Rough figures, taken from calculations and perturbed at random.

Based on approximate DFT-HSE06, the transition level ε(0/+) measured down from the CBM for Fe substituting for Ga adjacent to Li substituting for Ga in wurtzite gallium nitride (P6₃mc, #186) is estimated at 2.94 eV.
The short answer is that the approximate DFT-HSE06 transition level ε(2-/-) measured down from the CBM for C substituting for N adjacent to a B vacancy defect in h-boron nitride (P6₃/mmc, #194) (remark: C_N–v_B can rearrange into a lower defect) is 2.43 eV.
The transition level ε(3-/2-) measured down from the CBM that approximate DFT-HSE06 assigns to Li substituting for Ga adjacent to Zn substituting for Ga in hexagonal gallium nitride is about 1.78 eV.
For reference, the approximate DFT-HSE06 transition level ε(-/+) measured down from the CBM for Hf substituting for In adjacent to an In vacancy defect in IGZO (P2/m, #10, long-range-ordered alloy) (remark: the host may rearrange around Hf_In–v_In(+1); Hf_In–v_In can rearrange into a lower defect) is 1.26 eV.
This section concerns Y substituting for Ca adjacent to H in an interstitial position in fluorite calcium fluoride (remark: the host may rearrange around Y_Ca–H_i(-1)), whose transition level ε(-/0) measured down from the CBM in approximate DFT-HSE06 is 0.17 eV.
The predicted transition level ε(8-/6-) measured down from the CBM for Al substituting for Hf adjacent to Ta substituting for Hf in hafnium oxide (Pca2₁, #29) (remark: some electrons of Al_Hf–Ta_Hf(-6) may be the host's own; Al_Hf–Ta_Hf(-6) may not be converged; some electrons of Al_Hf–Ta_Hf(-8) may be the host's own; Al_Hf–Ta_Hf(-8) may not be converged), using approximate DFT-HSE06, is about 0.0 eV.
Approximate DFT-HSE06 | a B vacancy defect in boron nitride (F4̄3m, #216) | transition level ε(0/+) measured down from the CBM | about 5.31 eV
Q: What is the approximate DFT-HSE06 transition level ε(0/+) measured down from the CBM for a Pt substitutional adjacent to interstitial Si in diamond cubic silicon (remark: Pt_Si–Si_i(+1) has rearranged away from the named sites; Pt_Si–Si_i(0) has rearranged away from the named sites)? A: 0.48 eV.
Approximate DFT-HSE06 predicts the transition level ε(2-/0) measured down from the CBM for Al on Zr's site next to interstitial F in monoclinic ZrO2 (P21/c) (remark: Al_Zr–F_i(0) can rearrange into a lower defect; Al_Zr–F_i can rearrange into a lower defect) to be 3.00 eV.
[approximate DFT-HSE06] The transition level ε(-/0) measured down from the CBM for C substituting for Al adjacent to Ca substituting for Al in alpha-alumina is about 2.90 eV.
For the transition level ε(+/2+) measured down from the CBM for F substituting for O adjacent to Hf substituting for Al in rhombohedral lanthanum aluminate (R3̄c, #167), the approximate DFT-HSE06 value is about 0.18 eV.
Using approximate DFT-HSE06, we find that the transition level ε(0/+) measured down from the CBM for Al substituting for Sn in rutile tin dioxide is 2.8 eV.
Question: For Mo substituting for In adjacent to H in an interstitial position in bixbyite indium oxide, what is the transition level ε(3+/4+) measured down from the CBM in approximate DFT-HSE06? Answer: 1.1 eV.
